ML-r2SCAN+rVV10 with HSE06 band edges predicts that the ML PbI2/ZrSiTe interface (remark: this method failed a lab check) has an n-type Schottky barrier height of 0.71 eV.